Estimates from a network trained on simulations for possibly hypothetical materials.

With ML-r2SCAN and r2SCAN+rVV10, we obtain for Sr(HSeO<sub>3</sub>)<sub>2</sub>·4H<sub>2</sub>O [C2/c] a static k value of 5.7.

With ML-r2SCAN, we obtain for Hg3AsS4Br [P63mc] a static k value of 16.

With ML-r2SCANh, we obtain for YRhTiO<sub>5</sub> [Cmc2<sub>1</sub>] a static k value of 20.

Calculations on NiIrF<sub>6</sub> [R-3] with ML-r2SCAN and HSE06 yield a static k value of 4.9.

Calculations on LiBaAgGeS<sub>4</sub> [P-42<sub>1</sub>m] with ML-r2SCAN and r2SCAN+rVV10 yield a static k value of 10.

With ML-r2SCAN+U, with HSE06's ε∞, we obtain for KNb<sub>6</sub>Zn<sub>3</sub>P<sub>2</sub>O<sub>20</sub> [P-1] a static k value of 16.

With ML-PBEsol+U, we obtain for SrCuO<sub>2</sub> [P4/mmm] a static k value of 17.

Calculations on Cs<sub>3</sub>NdTi<sub>2</sub>P<sub>2</sub>O<sub>12</sub> [Pna2<sub>1</sub>] with ML-r2SCANh yield a static k value of 12.

With ML-r2SCAN, we obtain for Sr<sub>3</sub>ScInSeO<sub>5</sub> [P4/mmm] a static k value of 23.

With ML-r2SCAN and r2SCAN+rVV10, we obtain for CdHClO [Cmcm] a static k value of 8.

Calculations on C<sub>19</sub>H<sub>16</sub>FeOS [P1] with ML-r2SCAN yield a static k value of 4.0.

With ML-r2SCAN, we obtain for Zr<sub>4</sub>Zn<sub>10</sub>Si<sub>6</sub>Sb<sub>5</sub>P<sub>15</sub> [Pc] a static k value of 18.

Calculations on NaAg<sub>7</sub>Ga<sub>8</sub>O<sub>16</sub> [C2/m] with ML-r2SCANh yield a static k value of 10.

With ML-r2SCAN, we obtain for Li<sub>3</sub>AlAs<sub>2</sub> [I-42d] a static k value of 13.

Calculations on TlCr<sub>3</sub>V<sub>2</sub>S<sub>8</sub> [Cm] with ML-r2SCAN yield a static k value of 20.

With ML-r2SCAN and r2SCAN+rVV10, we obtain for Cs<sub>2</sub>Be<sub>3</sub>Ge<sub>2</sub>AsS<sub>11</sub> [P-1] a static k value of 7.